Machine-learning estimates, not calculations

Calculations on the CdTe(111)B (F-43m)/K2Se(111) (Fm-3m) interface with ML-r2SCAN+rVV10 yield a work of separation of 0.56 J/m².

With ML-r2SCAN+rVV10, we obtain for S-terminated Ti2SC(0001) (211 MAX structure) with a Bi(0001) overlayer (remark: this method has passed no lab check, and failed one on pairs that react) a work of separation of 0.65 J/m².

With ML-r2SCAN+rVV10, we obtain for Pm-3m TbMg(110) on Pm-3m ScPt(110) a work of separation of 2.24 J/m².

Calculations on the Ru5Si3(110) (Pbam)/NiSi(001) (Pnma) interface with ML-r2SCAN+rVV10 yield a work of separation of 4.2 J/m².

Calculations on the LuTaO4(010) (P2/c)/BaO2H2(001) (P2_1/c) interface with ML-r2SCAN+rVV10 yield a work of separation of 0.92 J/m².

With ML-r2SCAN+rVV10, we obtain for the CaO(100) (Fm-3m)/LaYO3(100) (Pnma) interface a work of separation of 1.21 J/m².

Calculations on the GaF3(0001) (R-3c)/Ba3P2O8(0001) (R-3m) interface with ML-r2SCAN+rVV10 yield a work of separation of 0.49 J/m².

With ML-r2SCAN+rVV10, we obtain for the YPt2(111) (Fd-3m)/CoSn2(100) (I4/mcm) interface a work of separation of 2.53 J/m².

With ML-r2SCAN+rVV10, we obtain for the SrMg(100) (Pm-3m)/Ca(100) (Fm-3m) interface a work of separation of 1.14 J/m².

Calculations on the NdTe(100) (Fm-3m)/Ti2GaC(0001) (P6_3/mmc) interface with ML-r2SCAN+rVV10 yield a work of separation of 2.23 J/m².

With ML-r2SCAN+rVV10, we obtain for Pnnm Pd2B(010) on C2/m Ni3Sn4(100) a work of separation of 2.82 J/m².

With ML-r2SCAN+rVV10, we obtain for the Ba2Nb5O9(001) (P4/mmm)/SnF3(100) (Fm-3m) interface (remark: this method failed a lab check: work of separation) a work of separation of 2.4 J/m².

With ML-r2SCAN+rVV10, we obtain for B-terminated W2B(001) (CuAl2 structure) with an Ir(001) overlayer (remark: this method has passed no lab check, and failed one on pairs that react) a work of separation of 5.27 J/m².

With ML-r2SCAN+rVV10, we obtain for P63/mmc ZrNi3(10-10) on Fm-3m Ag(111) a work of separation of 2.96 J/m².

Calculations on the ScB2(11-20) (P6/mmm)/TiAl3(112) (I4/mmm) interface with ML-r2SCAN+rVV10 yield a work of separation of 3.42 J/m².

Calculations on the Nb3Sn(110) (Pm-3n)/RbSmO2(10-14) (R-3m) interface with ML-r2SCAN+rVV10 (remark: this method failed a lab check: work of separation) yield a work of separation of 1.46 J/m².

Calculations on I4/mmm Bi2O2Se(103) on Pnma Sb2Se3(101) with ML-r2SCAN+rVV10 yield a work of separation of 0.51 J/m².

Calculations on the IrO2(100) (P4_2/mnm)/MgBr2(0001) (P-3m1) interface with ML-r2SCAN+rVV10 (remark: this method failed a lab check: work of separation) yield a work of separation of 0.36 J/m².

With ML-r2SCAN+rVV10, we obtain for the ZrTe(10-11) (P-6m2)/TeO2(110) (P4_12_12) interface (remark: this method failed a lab check: work of separation) a work of separation of 2.61 J/m².

With ML-r2SCAN+rVV10, we obtain for the YRh2(110) (Fd-3m)/LaRh2(110) (Fd-3m) interface a work of separation of 4.27 J/m².

With ML-r2SCAN+rVV10, we obtain for the Sr2NBr(10-14) (R-3m)/KSmS2(10-14) (R-3m) interface a work of separation of 1.17 J/m².

With ML-r2SCAN+rVV10, we obtain for the RbSmSe2(10-14) (R-3m)/BiAlO3(11-20) (R3c) interface a work of separation of 0.99 J/m².

With ML-r2SCAN+rVV10, we obtain for the HfO2(010) (Pbca)/GeAsSe(001) (Pnna) interface a work of separation of 0.49 J/m².

With ML-r2SCAN+rVV10, we obtain for the ZrMo2(110) (Fd-3m)/BP(110) (F-43m) interface (remark: this method failed a lab check: work of separation) a work of separation of 3.91 J/m².

Calculations on the Tc(0001) (P6_3/mmc)/ZnPdF6(0001) (R-3) interface with ML-r2SCAN+rVV10 (remark: this method failed a lab check: work of separation) yield a work of separation of 3.73 J/m².

With ML-r2SCAN+rVV10, we obtain for the Cr5B3(001) (I4/mcm)/AlAs(110) (F-43m) interface (remark: this method failed a lab check: work of separation) a work of separation of 3.2 J/m².

Calculations on the ScAuSn(110) (F-43m)/RbO(011) (Immm) interface with ML-r2SCAN+rVV10 yield a work of separation of 0.56 J/m².

With ML-r2SCAN+rVV10, we obtain for TiO2(001) (brookite structure) with an Os(0001) overlayer (remark: this method failed a lab check: a work of adhesion's change between two substrates) a work of separation of 1.48 J/m².

Calculations on the YGe(111) (Cmcm)/Rh(100) (Fm-3m) interface with ML-r2SCAN+rVV10 yield a work of separation of 3.83 J/m².

With ML-r2SCAN+rVV10, we obtain for the SrSn(001) (Cmcm)/Cu3AsS4(010) (Pmn2_1) interface (remark: this method failed a lab check: work of separation) a work of separation of 1.46 J/m².

Calculations on Ir(001) on MoSi2(110) (molybdenum disilicide structure) with ML-r2SCAN+rVV10 (remark: this method has passed no lab check, and failed one on pairs that react) yield a work of separation of 5.3 J/m².

Calculations on the Nb3Sn(110) (Pm-3n)/LuRh2(100) (Fd-3m) interface with ML-r2SCAN+rVV10 yield a work of separation of 4.82 J/m².